Estimates, from a fitted model

For each compound: ML-estimated heat of formation [eV/at.]; ML-estimated thermal conductivity [W/(m K)]; ML-estimated bulk modulus [GPa]; ML-estimated T_m [K]
Sr0.38Tl0.62Fe2Te3 [Cmcm, No. 63] | -0.38 1.33 26.4 1128
Ti0.8Zr0.2Se0.9 | -1.27 2.52 103 1968
Ba1 Cd3 H2 O5 | -1.55 1.80 65 1147
Dy1 K1 O2 | -3.08 5.1 86 2223
Rh17 S2 | -0.08 39.9 246 1901
Cu2 Sr1 [P63/mmc, No. 194] | -0.05 62 47.3 947
V0.8245Ni0.1455Sb2 | -0.17 2.28 94 1206
O3 W2 | -1.71 15.3 276 2006